Task: estimate the ML-r2SCAN result for Ag51Hf49 metallic glass (remark: a learned potential made the glass).
Answer: static dielectric constant 17

Task: estimate the ML-HSE06 result for YMgTaO5 (Pmmm).
Answer: estimated band gap 4.5 eV

Task: estimate the ML-r²SCAN+rVV10 result for a Ba12Cu2Te9Se6(110) slab (Pmn21).
Answer: ionization potential 4.2 eV

Q: What does ML-r2SCAN give for a TiNb2Ga4(001) slab (I4/mmm)?
A: The surface energy is 1.9 J/m2.

Q: What does ML-r2SCAN give for Pt2Ni3Rh3 (Pm)?
A: The shear modulus is 98 GPa.

Task: estimate the ML-r2SCAN result for Y3MoN5 (Pnma).
Answer: electronic permittivity by r2SCAN 7.3

Q: What does ML-r2SCAN give for YCo4Si (R-3m)?
A: The formation energy is -0.3 eV/atom.

Q: What does an ML model of a dielectric-dependent hybrid with spin–orbit coupling give for LaScO3/La0.5Y0.5Al0.75Lu0.25O3 on BiScO3(001) (remark: this method failed a lab check)?
A: The hole barrier from the first layer into the second is -0.1 eV.

Q: What does ML-HSE06 give for C2H10BGa (R3)?
A: The electronic permittivity is 2.4.

Q: What does an ML model of a dielectric-dependent hybrid with spin–orbit coupling give for CaGeO3/NaSbO3 on AgSbO3(001) (remark: this method failed a lab check)?
A: The hole barrier from the first layer into the second is 0.6 eV.

Q: What does ML-r2SCAN give for ZnGa2GeP4 (I-42m) (temperature: 300)?
A: The mean lattice thermal conductivity with one isotope of each element at 300 K by the Boltzmann equation in r2SCAN is 60 W/(m K).

Task: estimate the ML-r²SCAN+rVV10 result for a VRu2B(013) slab (P212121).
Answer: work function 4.8 eV